hexagonal Pt3PrB2 (space group P6/mmm)
functional: ML-r²SCAN
interband ε2 (2 eV): 12.2

orthorhombic PdTa6C4 (space group Cmcm)
functional: ML-r²SCAN
interband ε2 (2 eV): 20.7

tetragonal Ga8In2Cu (space group P4/mmm)
functional: ML-r²SCAN
interband ε2 (2 eV): 24.6

hexagonal Pd3Co5Ti2Ba5 (space group P6_3/mcm)
functional: ML-r²SCAN
interband ε2 (2 eV): 17.5

Nb4Ir5Ga (space group Pmmm)
functional: ML-r²SCAN
interband ε2 (2 eV): 24.7

orthorhombic OAgGa (space group Imma)
functional: ML-r²SCAN
interband ε2 (2 eV): 6.45

rhombohedral Sn9Ni2Al4Mg6Sb27 (space group R3m)
functional: ML-r²SCAN
interband ε2 (2 eV): 15.3

tetragonal Ir3Sn8V3Ti6Y6 (space group I4mm)
functional: ML-r²SCAN
interband ε2 (2 eV): 19.1

HfZrAg2 (space group P4/mmm)
functional: ML-r²SCAN
interband ε2 (2 eV): 16.8

trigonal Au15Ti5Zr8Gd4 (space group P3m1)
functional: ML-r²SCAN
interband ε2 (2 eV): 19.4

Pd6Hf5O (space group Immm)
functional: ML-r²SCAN
interband ε2 (2 eV): 11.1

tetragonal BiNi2Pd2 (space group I4mm)
functional: ML-r²SCAN
interband ε2 (2 eV): 18.6

orthorhombic Sb2ScAlO (space group Cmcm)
functional: ML-r²SCAN
interband ε2 (2 eV): 13.4

orthorhombic U2PbTe4 (space group Cmcm)
functional: ML-r²SCAN
interband ε2 (2 eV): 5.58

tetragonal ZnLa2N2 (space group I4/mmm)
functional: ML-r²SCAN
interband ε2 (2 eV): 4.13

trigonal Y3Zn3NiGe2Pd5Pt (space group P3m1)
functional: ML-r²SCAN
interband ε2 (2 eV): 11.8